Rough figures, taken from calculations and perturbed at random

monoclinic HfO2, first-neighbour pair formed by Si at a site normally held by Hf and substitutional Sc on the Hf site / approximate HSE06 (remark: the host may rearrange around Sc_Hf(+1)) / Fermi-level-dependent binding energy at the host's own trapped hole's level 0.63 eV